YCuSe2 [C2/m], Mg replacing Cu
functional: ML-HSE06 hybrid DFT
remark: further charges may be stable
charge-state transition level (+1/0) referenced to the VBM: 1.9 eV

BeB4O6(OH)2 [P21], H monovacancy
functional: ML-r²SCAN with HSE06 band edges
remark: further charges may be stable
charge-state transition level (+1/0) referenced to the VBM: 1.2 eV

SrCaY4S8 [R3m], Fe replacing Sr
functional: ML-r²SCAN with HSE06 band edges
remark: further charges may be stable
charge-state transition level (+1/0) referenced to the VBM: 1.3 eV

YF3 [Pnma], Hf replacing Y
functional: ML-r²SCAN with HSE06 band edges
remark: further charges may be stable
charge-state transition level (+1/0) referenced to the VBM: 8.1 eV